Please note that all values here are machine-learned estimates of the indicated method's results, not actual calculations or measurements. Some random noise has been added.

Modelling a platinum interstitial adjacent to a lithium-on-cadmium substitution (Pt_{i}–Li_{Cd}) in CdTe with ML-HSE06, one finds that the binding energy of the complex (> 0 is attractive) for neutral pair from neutral constituents is about 1.3 eV.
The value we adopt for the ML-HSE06 association energy (positive if bound) for neutral pair from neutral constituents of a pair made of O-site As and O-site As in anatase titania is about 2.1 eV.
The predicted binding energy for neutral defects (energy cost of separating the pair) for a titanium interstitial defect neighboring a cadmium substitutional on gallium in IGZO (InGaZnO4) (P2/m, atomically ordered alloy), using ML-HSE06, is 3.96 eV.
With ML-HSE06, the binding energy (> 0 is attractive) for neutral defects for the ruthenium-arsenic pair (Ru<sub>i</sub>–As<sub>Zr</sub>) in zircon-type ZrSiO<sub>4</sub> is 2.89 eV.
For a system consisting of a pair made of a scandium substitutional on gallium and a boron substitutional on gallium (Sc_Ga–B_Ga) in zinc-blende GaSb (F-43m), the ML-HSE06 binding energy of the complex (neutral defects, > 0 is attractive) is 0.1 eV.
Checked the ML-HSE06 pair binding energy (neutral defects, positive means attraction) for a Mo–Sc defect pair (Mo_i–Sc_i) in zinc blende boron arsenide and got 1.7 eV.
